In place of calculations or measurements, all entries below give a machine-learned model's estimate of what the named method would yield. Some random noise has been added.

The binding energy for neutral pair from neutral constituents (energy released on pairing) for a Cr interstitial defect paired with Cr substituting for Ga in beta-Ga2O3, according to ML-predicted HSE06 hybrid DFT, is 2.04 eV.
Estimated E_bind for neutral defects (energy cost of separating the pair) for the complex formed by a zinc-for-zirconium substitution and a palladium-for-zirconium substitution (Zn_{Zr}–Pd_{Zr}) in monoclinic ZrO2 (P2_1/c) (ML-predicted HSE06 hybrid DFT): 0.9 eV.
[ML-predicted HSE06 hybrid DFT] The binding energy for neutral defects (isolated defects minus complex) for the V_C–Zr_i pair in 3C-SiC is 4.3 eV.
Modelling Hf on Zr's site next to Nb on Zr's site in monoclinic ZrO2 (P21/c) with ML-predicted HSE06 hybrid DFT, one finds that the binding energy (positive = bound) for neutral pair from neutral constituents is 0.41 eV.
